Estimated by a model fitted to DFT

Calculations on P63/mcm Zr5Al3C(10-10) on Pm-3m LaPd3(100) with ML-estimated r2SCAN+rVV10 yield an interface separation energy of 3.96 J/m^2.

With ML-estimated r2SCAN+rVV10, we obtain for orthorhombic palladium monogermanide (011) with a B2 HoMg(100) overlayer an interface separation energy of 3.13 J/m^2.

With ML-estimated r2SCAN+rVV10, we obtain for P4/nmm Ta2Se(001) on Pa-3 MgTe2(100) (remark: this method failed a lab check: work of separation) an interface separation energy of 0.3 J/m^2.

With ML-estimated r2SCAN+rVV10, we obtain for orthorhombic nickel germanide (101) with a CrB-type tantalum monoboride (010) overlayer an interface separation energy of 4.33 J/m^2.

Calculations on trigonal Co2AlSi2(01-11) with a hexagonal ruthenium(10-11) overlayer with ML-estimated r2SCAN+rVV10 yield an interface separation energy of 4.65 J/m^2.

With ML-estimated r2SCAN+rVV10, we obtain for P63/mmc CuS(0001) on P-6m2 MoC(11-20) an interface separation energy of 2.86 J/m^2.

With ML-estimated r2SCAN+rVV10, we obtain for rhombohedral barium hexafluorotitanate (11-20) with a tetragonal copper aluminum disulfide (101) overlayer an interface separation energy of 0.46 J/m^2.

With ML-estimated r2SCAN+rVV10, we obtain for orthorhombic tin sesquisulfide (001) with a hexagonal lithium arsenide (0001) overlayer an interface separation energy of 0.62 J/m^2.

With ML-estimated r2SCAN+rVV10, we obtain for cubic LuPd(110) with a cubic vanadium nitride (100) overlayer an interface separation energy of 2.18 J/m^2.

With ML-estimated r2SCAN+rVV10, we obtain for tetragonal cobalt distannide (101) with an orthorhombic zirconium digermanide (021) overlayer an interface separation energy of 1.41 J/m^2.

Calculations on η′-Cu6Sn5(001) with a FeB-type zirconium monogermanide (010) overlayer with ML-estimated r2SCAN+rVV10 yield an interface separation energy of 2.31 J/m^2.

With ML-estimated r2SCAN+rVV10, we obtain for cubic SiGe(110) with a fcc nickel(111) overlayer (remark: this method failed a lab check: work of separation) an interface separation energy of 3.31 J/m^2.

Calculations on tetragonal Si3Ge(210) [diamond structure (310)] with a CsCl-type TmTl(111) overlayer with ML-estimated r2SCAN+rVV10 (remark: this method failed a lab check: work of separation) yield an interface separation energy of 2.64 J/m^2.

With ML-estimated r2SCAN+rVV10, we obtain for rhombohedral NaRhO2(10-14) with a fcc copper(100) overlayer (remark: this method failed a lab check: work of separation) an interface separation energy of 1.7 J/m^2.

Calculations on A15 Nb3Te(110) with a C15 YNi2(110) overlayer with ML-estimated r2SCAN+rVV10 yield an interface separation energy of 4.63 J/m^2.

Calculations on P63/mmc Cr2AlC(0001) on Fdd2 Y3Ge5(010) with ML-estimated r2SCAN+rVV10 yield an interface separation energy of 3.34 J/m^2.